Calculated results with some random noise added

fluorite CaF2, complex formed by hydrogen at an interstitial site and hydrogen at an interstitial site by approximate HSE → binding energy (positive if they attract) (H_i(-1) + H_i(+1) → H_i–H_i(0)) 3.56 eV
ferroelectric orthorhombic HfO2, complex formed by hydrogen at an interstitial site and a nitrogen dopant on an oxygen site by approximate HSE → binding energy (positive if they attract) (N_O(-1) + H_i(+1) → N_O–H_i(0)) 1.5 eV
Cu2O (space group Pn-3m), N on O's site next to a vacancy of O by approximate HSE → binding energy (positive if they attract) (between neutral defects) 0.19 eV
4H-SiC, complex formed by a silicon antisite on the carbon site and a sulfur dopant on a carbon site by approximate HSE → binding energy (positive if they attract) (between neutral defects) -0.03 eV
tungstenite (WS2) (space group P63/mmc), complex formed by a carbon dopant on a sulfur site and a carbon dopant on a sulfur site by approximate HSE → binding energy (positive if they attract) (between neutral defects) 0.11 eV
quartz (SiO2) (space group P3221), complex formed by sodium at an interstitial site and a hafnium dopant on a silicon site by approximate HSE (remark: the host may rearrange around Hf_Si–Na_i(-1); the host may rearrange around Na_i(-1)) → binding energy (positive if they attract) (Hf_Si(0) + Na_i(-1) → Hf_Si–Na_i(-1)) 0.85 eV
cubic BAs, complex formed by a silicon dopant on a boron site and an arsenic antisite on the boron site by approximate HSE → binding energy (positive if they attract) (Fermi level at the valence band's top) -0.89 eV
alpha-Al2O3 (space group R-3c), complex formed by a chlorine dopant on an oxygen site and a carbon dopant on an aluminum site by approximate HSE (remark: C_Al–Cl_O can rearrange into a lower defect) → binding energy (positive if they attract) (C_Al(-1) + Cl_O(+1) → C_Al–Cl_O(0)) 1.78 eV
GaN, complex formed by a silicon dopant on a gallium site and a boron dopant on a gallium site by approximate HSE → binding energy (positive if they attract) (Fermi level at the valence band's top) 0.01 eV
HfZrO4 (space group Pc), complex formed by a missing oxygen atom and a gallium dopant on a hafnium site, ordered alloy by approximate HSE → binding energy (positive if they attract) (Ga_Hf(-1) + v_O(-2) → Ga_Hf–v_O(-3)) 1.72 eV
AlN, complex formed by an yttrium dopant on an aluminum site and a beryllium dopant on an aluminum site by approximate HSE → binding energy (positive if they attract) (Fermi level at mid-gap) 0.17 eV
zinc-blende GaP (space group F-43m), N on P's site next to Si on Ga's site by approximate HSE → binding energy (positive if they attract) (N_P(0) + Si_Ga(+1) + 2 e⁻ → N_P–Si_Ga(-1)) 0.75 eV
bixbyite In2O3 (space group Ia-3), complex formed by hydrogen at an interstitial site and an aluminum dopant on an indium site by approximate HSE → binding energy (positive if they attract) (Al_In(0) + H_i(+1) → Al_In–H_i(+1)) 0.55 eV